Rough figures, taken from calculations and perturbed at random

According to approximate HSE06, one N atom in place of a host O atom paired with N substituting for O at nearest-neighbour distance in cuprite Cu2O has an equilibrium binding energy at the valence band's top of 0.49 eV.

At the approximate HSE06 level, the Sc_Ga-V_N complex in wurtzite GaN shows a binding energy (positive if they attract) (between neutral defects) of 0.82 eV.

According to approximate HSE06, Y on the Hf sublattice immediately neighbouring Y at a site normally held by Hf in monoclinic HfO2 has an energy of the 0/-1 transition below the conduction band bottom of 4.36 eV.

At the approximate HSE06 level, a vacant Zn site beside N on the O site in crystalline InGaZnO4, with Ga and Zn ordered in rows (remark: the host may rearrange around N_O–v_Zn(0); N_O–v_Zn can rearrange into a lower defect; the host may rearrange around v_Zn(0)) shows a binding energy with pair and constituents neutral of 2.17 eV.

According to approximate HSE06, C occupying one O site with W substituting for Hf as its nearest neighbour in HfZrO4 in Pc (an ordered alloy) has a -1/-2 thermodynamic level below the CBM of 0.97 eV.

At the approximate HSE06 level, a nearest-neighbor pair of a H_i interstitial and substitutional Na on the Zn sublattice in zinc-blende ZnS shows a ε(0/-2) referenced to the valence band edge of 3.18 eV.

At the approximate HSE06 level, a single O vacancy with the Sc-on-Zr substitution as its nearest neighbour in monoclinic ZrO2 shows a binding energy of the neutral pair of 3.93 eV.

According to approximate HSE06, the nearest-neighbour configuration of the V_O defect and one Hf atom in place of a host Y atom in bixbyite Y2O3 has a binding energy when E_F lies at the host's own trapped hole's level of -0.79 eV.

At the approximate HSE06 level, a vacancy on the Si sublattice paired with C occupying one Si site at nearest-neighbour distance in β-Si3N4 (remark: the host may rearrange around C_Si–v_Si(-2); C_Si–v_Si(-4) may not be converged; C_Si–v_Si can rearrange into a lower defect) shows a -2/-4 level, VBM-referenced of 3.63 eV.

According to approximate HSE06, a missing silicon atom in orthorhombic Si2N2O (remark: the host may rearrange around v_Si(-2); v_Si can rearrange into a lower defect) has a thermodynamic charge transition level (0/-2) from the valence band of 2.61 eV.

According to approximate HSE06, a Be atom occupying an In site next to Mg at an In site in zinc-blende InP has a transition level for 0/-2 relative to the VBM of 0.58 eV.

According to approximate HSE06, germanium substituting for aluminum paired with a zinc atom occupying an aluminum site in wurtzite AlN has a binding energy (positive if they attract) (Ge_Al(+1) + Zn_Al(0) → Ge_Al–Zn_Al(+1)) of 0.3 eV.

At the approximate HSE06 level, interstitial H in zinc-blende SiGe in F-43m (an ordered alloy) shows an energy of the +1/-1 transition above the valence band top of 0.45 eV.

According to approximate r2SCAN, migration of interstitial P in WS2 in P63/mmc (bulk 2H, charge -1) has a migration enthalpy (within the (0 0 1) plane) of 2.52 eV.

At the approximate r2SCAN level, Ga migration by the interstitial mechanism in Al2O3 in C2/m (θ-phase, charge +3) shows an activation energy for migration (along [0 1 0]) of 0.58 eV.

According to approximate HSE06, Ge on Si's site next to Pt on Si's site in diamond cubic Si has a binding energy evaluated at the conduction band's bottom of 0.07 eV.

According to approximate HSE06, one B atom in place of a host C atom in the first coordination shell of the B_C substitutional defect in beta-SiC (remark: at or just beyond a band edge in HSE06) has a charge transition level (+4/+1) below the conduction band minimum of 2.34 eV.

At the approximate HSE06 level, the As interstitial [-1] in Sc2O3 in Ia-3 (bixbyite) shows an energy barrier for diffusion (excluding formation) (in all three dimensions) of 1.39 eV.

At the approximate HSE06 level, a complex of a S atom occupying an As site and a S atom occupying an As site in ZB GaAs (remark: the host may rearrange around S_As–S_As(0)) shows a +2/0 thermodynamic level (from VBM) of 1.13 eV.

According to approximate HSE06, the nearest-neighbour configuration of a single Cl atom replacing Se and an extra H atom between lattice sites in bulk 2H-WSe2 has a binding energy of the 0 complex of 0.62 eV.

At the approximate HSE06 level, C on As's site next to a vacancy of B in zinc-blende BAs shows a binding energy associated with C_As(-1) + v_B(-1) → C_As–v_B(-2) of -0.14 eV.

According to approximate HSE06, C substituting for O and one Sn atom in place of a host Si atom side by side in α-quartz SiO2 (remark: C_O–Sn_Si(-2) has rearranged away from the named sites) has a binding energy (positive if they attract) (Fermi level at the conduction band's bottom) of -0.58 eV.

At the approximate HSE06 level, Al on Ti's site in anatase TiO2 in I41/amd (remark: the host may rearrange around Al_Ti(+1)) shows a +1/0 thermodynamic level below the CBM of 3.17 eV.

At the approximate HSE06 level, a N_O substitution in bixbyite In2O3 shows an energy of the +2/0 transition below the conduction band bottom of 1.1 eV.